Estimated by a model fitted to DFT

## zinc-blende SiGe (F-43m), Pd on the Si sublattice in the first coordination shell of the Sn-on-Si substitution, an ordered alloy
estimated HSE06 results
energy lowering upon pairing, Pd_Si(-1) + Sn_Si(0) → Pd_Si–Sn_Si(-1): 0.04 eV

## sinoite (Si2N2O), Y_Si substitutional defect in the first coordination shell of a single Ti atom replacing Si
ML-predicted HSE06 results
energy gain upon Ti_Si(0) + Y_Si(0) → Ti_Si–Y_Si(0): 0.47 eV